Estimates, from a fitted model

For each compound: ML-estimated formation enthalpy [eV/atom]; ML-estimated Debye temperature [K]; ML-estimated polycrystalline shear modulus [GPa]
ScRhO3 | -2.42 526 88
Ni0.8Pt0.2 | -0.08 377 82
NiAsO5H3 | -1.26 446 33.1
Tb2Dy2Ge5Ru7 | -0.68 319 69
SrI8O14 | -0.70 210 18.1
V3Mg | 0.08 358 43.5
SmEu (Fm-3m) | -0.05 127 11.6
SAl1.52Cu0.48 | -0.68 416 38.8
Nb2C3 | -0.48 797 196
TeH4SO4 (I41/a) | -0.92 250 9.5
AsOs3 | 0.12 302 117
Cs2HfBr6 | -1.98 122 7.0
LiAl2 | -0.11 482 27.6
N2PdP6O21 | -1.67 334 16.2
BiS0.11Te0.89I | -0.29 125 10.4
Sn2O6 | -1.18 402 54
LaAl0.28Ni4.72 | -0.29 371 60
K3FeF5 | -2.85 324 17.7
Ce2Br5 | -2.24 161 11.6
Ni3P4 | -0.43 472 70
V5Al | -0.13 451 61
TmFe3Al9 | -0.35 508 78
ScBr3 | -1.99 165 10.0
HfTi2 (Fd-3m) | -0.02 270 42.2
TiWSe4 | -0.84 222 28.2
F5Co | -1.44 255 12.4
ordered Sn0.8Ge0.2 | 0.01 214 23.8
Mn0.22Pt0.78 | -0.33 271 89
Mo0.88Pt3.12 | -0.22 302 114
P4Pt5 | -0.53 240 46.3
BiS | -0.30 165 18.1
CdCl3 | -1.14 172 8.8